Approximate values: calculated results with some random noise added.

With the approximate r²SCAN+rVV10 with HSE06 band edges functional, the conduction-band edge of La2SiO5 above that of SrCl2 for a La2SiO5(100) (P2_1/c)/SrCl2(110) (Fm-3m) stack works out to -0.23 eV.
System: a defect pair of silicon-site arsenic and oxygen-site fluorine in alpha-quartz silica (P3_221, No. 154); functional: approximate HSE06 hybrid DFT; binding energy E_b for As(Si)^1- + F(O)^1- ⇌ (As(Si)–F(O))^2- (positive = bound): 0.67 eV.
In this work, the upper limit of the migration energy for three-dimensional diffusion for silicon diffusing interstitially in θ-alumina (C2/m, No. 12, net charge +4) (remark: In r2SCAN a form with the displaced host atom further from the guest, or the host further rearranged, lies up to 0.2 eV below the lowest compact form) at the approximate r2SCAN meta-GGA level is about 2.71 eV.
Here the valence-band edge of BiTeCl above that of HfS2 for a bilayer with HfS2 on top of BiTeCl (remark: this method failed a lab check: barrier for holes) is given by approximate r²SCAN+rVV10 with HSE06 band edges as -0.23 eV.
The approximate r2SCAN meta-GGA functional places the Arrhenius activation energy for diffusion for Cu migration by the vacancy mechanism in Au (Fm-3m, fcc, on Au's site, paired with a vacancy of Au) at 1.1 eV.
The approximate PBE0 value of the double acceptor level (2-/1-) above E_v for Ge on Al's site next to Sc on Al's site in wurtzite AlN (P63mc) (remark: some electrons of Ge_Al–Sc_Al(-2) may be the host's own) is about 5.84 eV.
We consider C on Al's site next to a vacancy of Al in α-Al2O3 (R-3c) (remark: v_Al can rearrange into a lower defect), for which the approximate HSE06 hybrid DFT binding energy E_b for neutral pair from neutral constituents (positive = bound) is about 5.32 eV.
According to approximate r2SCAN meta-GGA, the segregation energy per defect for a Σ11(332) GB in Ir with interstitial P (site 2) and substitutional Cl (compressed site) equals -2.43 eV.
Going by approximate r²SCAN (VASP, unrelaxed), the segregation energy E_seg from the bulk for the S dopant occupying void site 3, surrounded by 3 Ti, 1 Ge and 3 Si atoms, in the film of amorphous-Ti0.50(Si,Ge)0.50-on-Si0.5Ge0.5 contact sample 10 should be about 2.33 eV.
The approximate HSE06 hybrid DFT prediction for the metastable triple acceptor level (3-/2-) below E_c of a defect pair of a vacant titanium site and a hydrogen interstitial in tetragonal strontium titanate (remark: sensitive to the host's soft mode; the perfect host can distort, which the reference lacks) is about 2.87 eV.
[approximate r2SCAN meta-GGA] The conduction-band edge of In0.5Ga0.5P above that of GaAs for the In0.5Ga0.5P/GaAs(001) interface is about 0.06 eV.
Checked the approximate r²SCAN+rVV10 with HSE06 band edges Φ_Bp for BaAg5(0001) (P6/mmm)/CoCr2O4(111) (Fd-3m) (remark: this method failed a lab check: a barrier's change between two metals on one substrate) and got about 1.69 eV.
According to approximate r2SCAN meta-GGA, the shift in band alignment of AlAs with respect to GaAs for substitutional Sb on the As site at the AlAs/GaAs(001) interface (0.78×10¹⁴ per cm²) equals about 0.01 eV.
In the case of a defect pair of the oxygen self-interstitial and the oxygen self-interstitial in monoclinic zirconia (remark: O_i–O_i(0) is lower with its parts further apart), the binding energy E_b for neutral pair from neutral constituents (positive = bound) from approximate HSE06 hybrid DFT is -0.14 eV.
The approximate HSE06 with spin–orbit coupling prediction for the conduction-band edge of GaAs0.1875Sb0.8125 above that of In0.3125Al0.625Ga0.0625As of In0.3125Al0.625Ga0.0625As/GaAs0.1875Sb0.8125 on InP(110) is about 0.27 eV.
Entry for a defect pair of indium-site hafnium and a vacant oxygen site in bixbyite indium oxide: approximate HSE06 hybrid DFT triple donor level (2+/3+) above E_v = 1.8 eV.
Estimated change in the band discontinuities (Si0.5Ge0.5 minus germanium) for O_i at the Si0.5Ge0.5/Ge(001) heterointerface (1.55×10¹⁴ per cm²) (remark: the alloy is an ordered stand-in) (approximate r2SCAN meta-GGA): 0.1 eV.
